| Formula | Space group | Case | Method | Remark | Result |
|---|---|---|---|---|---|
| orthorhombic PdGe(101) grown on cubic GaSb(110), coincidence cell 2 | - | - | ML-r²SCAN+rVV10 | this method failed a lab check | work of separation 1.37 J/m² |
| PbSSe | #14 | - | ML-DFT-HSE06 | - | predicted band gap 1.15 eV |
| crystalline MoHfN2/amorphous Al2O3 | - | - | ML-DFT-r2SCAN | a learned potential made the glass; this method failed a lab check | effective work function 3.35 eV |
| Ca-Ag-Zn compound CaAg3Zn8 | #156 | - | ML-DFT-r2SCAN | - | predicted band gap 0.00 eV |
| La12SbZn3Al5Se27 | #143 | - | ML-DFT-HSE06 | - | predicted band gap 2.09 eV |
| Y2HfTiGaGe | #129 | - | ML-DFT-r2SCAN | - | shear modulus 53 GPa |
| rubidium manganese tin sulfide Rb2MnSnS4 | #146 | calculated at 300 K | ML-r²SCAN+rVV10 | - | isotopically pure lattice thermal conductivity 0.74 W/(m K) |
| indium cobalt nitride InCo7N8 | #8 | - | ML-r²SCANh | - | static dielectric constant 18.2 |